These calculated values have been blurred a little, so none is exact.

The short answer is that the approximate DFT-r2SCAN (+2/+1) thermodynamic transition level above the valence band edge for La on Zr's site next to a vacancy of O in HfZrO4 (Pc, an ordered alloy) is about -0.1 eV.
In the approximate DFT-r2SCAN description of V$_{\mathrm{Si}}$-As$_{\mathrm{Si}}$ in low quartz (SiO$_{2}$) (remark: As_Si–v_Si(+1) may not be converged), the (+1/0) thermodynamic transition level above the valence band edge is 1.80 eV.
Note that the approximate DFT-HSE06 (-1/-2) thermodynamic transition level above the valence band edge for Ca on Al's site next to Zn on Al's site in α-Al2O3 (R-3c) is 2.2 eV.
Approximate DFT-r2SCAN predicts the (+2/+1) thermodynamic transition level above the valence band edge for Re$_{\mathrm{Mo}}$-Cl$_{\mathrm{S}}$ in molybdenite (MoS$_{2}$) (P6$_{3}$/mmc, #194) to be -0.37 eV.
For F$_{\mathrm{i}}$-F$_{\mathrm{C}}$ in 4H-SiC (remark: at or just beyond a band edge in HSE06), we find the approximate DFT-r2SCAN (0/-1) thermodynamic transition level above the valence band edge to be 3.21 eV.
As for C$_{\mathrm{O}}$-C$_{\mathrm{O}}$ in baddeleyite-type HfO$_{2}$ (remark: C_O–C_O(+6) may not be converged; C_O–C_O(+4) has rearranged away from the named sites; a level of C_O–C_O may be missing), the (+6/+4) thermodynamic transition level above the valence band edge with approximate PBE0 comes out at 2.3 eV.
If you need the (+1/-3) thermodynamic transition level above the valence band edge for V$_{\mathrm{Hf}}$-Nb$_{\mathrm{Hf}}$ in baddeleyite-type HfO$_{2}$ (remark: the host may rearrange around Nb_Hf–v_Hf(+1); Nb_Hf–v_Hf can rearrange into a lower defect), approximate PBE0 gives about 2.3 eV.
The table lists the approximate DFT-HSE06 (+5/+4) thermodynamic transition level above the valence band edge for Nb$_{\mathrm{Hf}}$-N$_{\mathrm{O}}$ in m-HfO$_{2}$ (remark: the host may rearrange around N_O–Nb_Hf(+4)) as 0.86 eV.
In the approximate DFT-HSE06 description of P on Si's site in HfSiO4 (I41/amd), the (+1/-1) thermodynamic transition level above the valence band edge is about 6.2 eV.
Estimated (0/-1) thermodynamic transition level above the valence band edge for Si$_{\mathrm{Zr}}$-Sc$_{\mathrm{Zr}}$ in m-ZrO$_{2}$ (approximate PBE0): about 1.49 eV.
With exchange and correlation described by approximate PBE0, the (-2/-3) thermodynamic transition level above the valence band edge for V$_{\mathrm{Ga}}$-Be$_{\mathrm{Ga}}$ in beta-Ga$_{2}$O$_{3}$ (C2/m, #12) (remark: Be_Ga–v_Ga can rearrange into a lower defect) is 3.0 eV.
What does approximate DFT-r2SCAN give for the (+5/+3) thermodynamic transition level above the valence band edge of N$_{\mathrm{O}}$-Cl$_{\mathrm{O}}$ in monoclinic ZrO$_{2}$ (remark: Cl_O–N_O(+5) may not be converged)? about -0.1 eV.
The approximate DFT-r2SCAN (+4/+2) thermodynamic transition level above the valence band edge for V$_{\mathrm{Al}}$-N$_{\mathrm{O}}$ in rhombohedral AlLaO$_{3}$ (remark: the host may rearrange around N_O–v_Al(+4)) is about 1.01 eV.
For Pt on Si's site next to Sn on Si's site in diamond cubic Si (Fd-3m), the approximate DFT-HSE06 (+2/+1) thermodynamic transition level above the valence band edge is 0.20 eV.
The (+1/-1) thermodynamic transition level above the valence band edge that approximate DFT-r2SCAN assigns to As$_{\mathrm{Si}}$ in low quartz (SiO$_{2}$) is about 3.51 eV.
This section concerns P on Ge's site next to a vacancy of Ge in diamond-cubic Ge (Fd-3m), whose (0/-1) thermodynamic transition level above the valence band edge in approximate DFT-r2SCAN is -0.15 eV.
[approximate DFT-r2SCAN] The (+1/0) thermodynamic transition level above the valence band edge for Sr$_{\mathrm{La}}$-Sr$_{\mathrm{La}}$ in A-La$_{2}$O$_{3}$ (remark: the host may rearrange around Sr_La–Sr_La(+1); a lower state of Sr_La–Sr_La(+1) may be missing; the host may rearrange around Sr_La–Sr_La(0)) is about 0.1 eV.
With exchange and correlation described by approximate PBE0, the (+2/+1) thermodynamic transition level above the valence band edge for La$_{\mathrm{Al}}$-Ge$_{\mathrm{Al}}$ in corundum (Al$_{2}$O$_{3}$) is 0.71 eV.
